# ML estimates (not simulated directly)

Calculations on a Ni(111)/B-type pentoxide-type Ta₂O₅(110) stack with ML-r2SCAN+rVV10 (remark: this method failed a lab check) yield an ideal work of separation of 1.39 J/m². Calculations on a dilute Ge impurity in Ga in P6₃/mmc with ML-r2SCAN yield a solution energy relative to the elemental solute of 0.55 eV.